# Properties predicted by machine learning for possibly hypothetical materials

crystal	symmetry	theory	remark	result
Zn6LaSi2	P4/mmm	ML-r²SCAN	-	absorption cross section per particle volume (C_abs/V) for a small sphere immersed in water, 700 to 1350 nm 3.39 μm²/μm³
HfSr6O8	Cmmm	ML-HSE	-	magnetic moment 0.000 μ_B/atom
CaGa2As2	P2/m	ML-r²SCAN	-	electron DOS effective mass 0.38 m_0
Au (111) deposited on TiN (110) (rock salt structure)	-	ML-r2SCAN+rVV10	this method failed a lab check	wetting angle θ 22 °